WMoS4 (space group P-6m2), I on S's site | ML-r2SCAN+rVV10 with HSE06 band edges (remark: further charges may be stable) | transition level above valence band (+1/0) 1.03 eV
KZnGaP2 (space group I-4m2), Zn on P's site | ML-HSE06 (remark: further charges may be stable) | transition level above valence band (+1/0) 0.67 eV
Na14Cd2O9 (space group P-3), F_O | ML-r2SCAN with HSE06 band edges (remark: further charges may be stable) | transition level above valence band (+1/0) 2.79 eV
HfS3 (space group Cmcm), Br on S's site | ML-DD-RSH-CAM (remark: further charges may be stable) | transition level above valence band (+1/0) 1.90 eV